compound  space group  functional  result
Cd₂OS  #122  ML-r2SCAN  highest e31,f under substrate clamping 0.7 C/m²
Y₃Ir₄P₄  #71  ML-r2SCAN  ρ 10 g/cm3